1. Ag6Al3GaMg11Sr2 [I4mm, No. 107]: ML-r²SCAN imaginary part of the interband dielectric function at 0.5 eV 118
2. AlAu2Ga4Mg3 [P-4m2, No. 115]: ML-r²SCAN imaginary part of the interband dielectric function at 3 eV 19